None of the values below was calculated or measured; each is a machine-learned estimate of what the named method would yield. Some random noise has been added.

Turning to the complex formed by a scandium vacancy and nitrogen at an interstitial site in C-type scandium oxide, the estimated HSE association energy for neutral defects (positive = bound) amounts to 4.1 eV.
Next is the Ge-C pair (Ge_In–C_P) in zinc-blende InP, where estimated HSE puts the binding energy (positive if they attract) (between neutral defects) at 1.21 eV.
The value we adopt for the estimated HSE E_b for neutral pair from neutral constituents (positive if bound) of a defect pair of arsenic incorporated on the oxygen sublattice and interstitial sodium in theta-aluminum(III) oxide is 3.6 eV.
Evaluating the binding energy of the complex (neutral pair from neutral constituents, positive = bound) for As on Sb's site next to F on Sb's site in zinc-blende GaSb (F-43m) with estimated HSE gives 0.19 eV.
